Machine-learning estimates for possibly hypothetical materials (not first-principles results):

Compound, Symmetry, Case, Method, Remark, Transition level above valence band (0/-1) [eV]
YLiO2, P6_3/mmc, O self-interstitial, ML-r2SCAN with HSE06 band edges, further charges may be stable, 2.57
LiGe3AuO8, P-3, O vacancy, ML-DD-RSH-CAM, further charges may be stable, 4.76
CoTe2O5, Pbcn, O self-interstitial, ML-r2SCAN with HSE06 band edges, further charges may be stable, 1.15
HfTcFeSb, F-43m, Sb-on-Fe antisite defect, ML-r2SCAN with HSE06 band edges, further charges may be stable, 0.91
SiS2, Fdd2, B substitutional on Si, ML-DD-RSH-CAM, further charges may be stable, 1.58
LiCuPO3, P2_1/c, Ag substitutional on O, ML-r2SCAN with HSE06 band edges, further charges may be stable, 1.93
LaNb3S6, P6_322, As substitutional on S, ML-r2SCAN with HSE06 band edges, further charges may be stable, 0.03
SrInSF, P4/nmm, H interstitial defect, ML-r2SCAN with HSE06 band edges, further charges may be stable, 0.83
In(SeO3)(OH), P-1, Zn substitutional on In, ML-r2SCAN with HSE06 band edges, further charges may be stable, 1.68
Ba3P2Se8, P21/c, N on Se's site, ML-r2SCAN+rVV10 with HSE06 band edges, further charges may be stable, 0.58
K2CdO2, Pbcn, N on O's site, ML-HSE06 hybrid DFT, further charges may be stable, 2.35
Be2TeSe, I-42d, Br substitutional on Se, ML-r2SCAN with HSE06 band edges, further charges may be stable, 2.92
CuInGeSe4, I-4, F on Se's site, ML-r2SCAN+rVV10 with HSE06 band edges, further charges may be stable, 1.06
GeS, Pnma, N substitutional on S, ML-r2SCAN+rVV10 with HSE06 band edges, further charges may be stable, 0.23
Mg5Mn5Fe4S16, C2/m, N substitutional on S, ML-r2SCAN with HSE06 band edges, further charges may be stable, 0.26
AgScP2Se6, P-31c, N substitutional on Se, ML-r2SCAN+rVV10 with HSE06 band edges, further charges may be stable, 0.35
CdInPS, R3m, Fe substitutional on In, ML-r2SCAN+rVV10 with HSE06 band edges, further charges may be stable, 1.20
BeZn2SnAsSe5, P21, Zn vacancy, ML-r2SCAN with HSE06 band edges, further charges may be stable, 0.28
Sr4Ca2Hf3O12, Pbam, O self-interstitial, ML-r2SCAN with HSE06 band edges, further charges may be stable, 2.12
α-Li5AlO4, -, N substitutional on O, ML-r2SCAN with HSE06 band edges, further charges may be stable, 3.35
Ba35ZnO36, P1, Ba-on-Zn antisite defect, ML-r2SCAN with HSE06 band edges, further charges may be stable, 3.55
LaZr3N5, P2_12_12_1, N-on-Zr antisite defect, ML-r2SCAN with HSE06 band edges, further charges may be stable, 1.24
K6Ir2O9, Pmmn, Mn substitutional on Ir, ML-HSE06 hybrid DFT, further charges may be stable, 1.29
Fe2AsP3, Pm, P vacancy, ML-HSE06 hybrid DFT, further charges may be stable, 0.88
ZnSiN2, Pna2_1, Al substitutional on Si, ML-r2SCAN with HSE06 band edges, further charges may be stable, 0.71
Ga2AsP, R3m, Mg substitutional on Ga, ML-HSE06 hybrid DFT, further charges may be stable, 0.03
K2ZnSb(SH)S3, P-1, Cl substitutional on S, ML-r2SCAN with HSE06 band edges, further charges may be stable, 2.27
NGeH, P2_1/m, Ge-on-H antisite defect, ML-r2SCAN+rVV10 with HSE06 band edges, further charges may be stable, 1.77
C10H14Cu2F2N4Se2, P21/c, F vacancy, ML-HSE06 hybrid DFT, further charges may be stable, 2.92
BaAu4O7, Pmn2_1, Co substitutional on Au, ML-HSE06 hybrid DFT, further charges may be stable, 1.79
SiSe2, P2_1/c, Se vacancy, ML-DD-RSH-CAM, further charges may be stable, 3.28
Bi2AsS2, C2/m, N substitutional on S, ML-HSE06 hybrid DFT, further charges may be stable, 0.00